Values estimated by a neural network for materials that may not exist (not calculations)

compound & space group & functional & estimated least direct gap [eV] \\
\hline
monoclinic Li$_2$SrThSe$_4$ & P2/m & ML-r2SCAN+rVV10 & 2.0 \\
orthorhombic MgZnCdHgTe$_4$ & Pmn2$_1$ & ML-HSE & 1.7 \\
Ca7V3N9 & P21/m & ML-HSE & 1.4 \\
orthorhombic NH$_4$Ba(HPO$_4$)F & Pnma & ML-HSE & 7.1 \\